Neural-network predictions for materials that may not exist.

Cs$_2$Sc(HPO$_3$)$_2$Cl (P-3)
functional: ML-r2SCAN, without spin-orbit coupling, over all directions
mean electron mass: 4.0 m_e

Cs2RbCa2EuAs3 (P1, triclinic)
functional: ML-r2SCAN+rVV10
mean electron mass: 0.41 m_e

Gd$_8$CoGeO$_{14}$ (I-4m2)
functional: ML-HSE06
mean electron mass: 1.83 m_e

ordered Zn$_2$Ge$_{0.5}$Si$_{0.5}$S$_2$ (R3m)
functional: ML-r2SCAN+rVV10
mean electron mass: 0.32 m_e

YMgSbO (P-1)
functional: ML-r2SCAN
mean electron mass: 0.74 m_e

C18H12F4 (P-1)
functional: ML-r2SCAN+rVV10
mean electron mass: 4.7 m_e

ordered In$_{0.5}$Al$_{0.5}$ScO$_3$ (Pna2$_1$)
functional: ML-r2SCAN+rVV10
mean electron mass: 0.55 m_e

C7H14Ag2N4S2 (P-1)
functional: ML-r2SCAN+rVV10
mean electron mass: 2.24 m_e